Cu6Ge2HI6Cl in P3m1
functional: ML-HSE06+D3
predicted band gap: 1.41 eV

AlAsSb (93.75% Sb)/In0.125Ga0.875As0.4375Sb0.5625 heterostructure grown on In0.5Al0.5As(001)
functional: ML-HSE06 with spin–orbit coupling
remark: this method failed a lab check
valence band offset Ev(AlAs0.0625Sb0.9375) − Ev(In0.125Ga0.875As0.4375Sb0.5625): -0.14 eV